According to ML-r2SCAN, quasi-harmonic to first order, YCu$_{4}$P$_{2}$ (R$\bar{3}$m, rhombohedral) has a mean linear thermal expansion at 300 K by r2SCAN of 16.6 10⁻⁶/K. At the ML-r2SCAN, quasi-harmonic to first order level, Pd$_{2}$MnAl (Fm$\bar{3}$m, cubic) shows a mean linear thermal expansion at 300 K by r2SCAN of 13.0 10⁻⁶/K.